crystal; symmetry; functional; estimated band gap Eg [eV]
AgNiPO4; P4122, no. 91; ML-HSE; 3.6
NaAl11O17; P-1, no. 2; ML-HSE; 6.5
MgZn2Cd2S5; Immm; ML-DD-r2SCANH with spin-orbit coupling; 2.6
CsScP2Se6; P312, no. 149; ML-HSE; 2.9